Estimates, from a fitted model

ML-estimated high-frequency dielectric constant:
Bi2S2.7Te0.3 16.2
CaSiP2 8.4
In0.3Sn0.7Te 35.0
BeIn2S4 5.9
NaGaWS4 5.7
LaCaPO (P4/nmm) 6.6
Ir0.91Se1.5Al0.5 11.3
HgBi0.19Sb1.81Te4 33.4
Ba6Ca3Te3PtO17 4.11
K2Pt(SeO4)2 3.26
Nd4Hf3O12 4.25
SrScAlO4 3.51
CuNaO4V 4.13
CaAl2Fe2O7 3.45
AsCl5 3.38
BP0.9S0.1 (F-43m) 8.3
Cs2BaPbF8 2.17
FeCaTeO 6.3
Sr3Ca2Ti2N6 (C2/c) 5.7
NaAgI2 3.93
Rb3Zn2Cl7 2.57
ZrNF 5.2
K0.6Rb0.4MnF3 2.06
EuHg2P2 14.4
Ba3Zr2O7 4.18
In2Ge3S6 8.8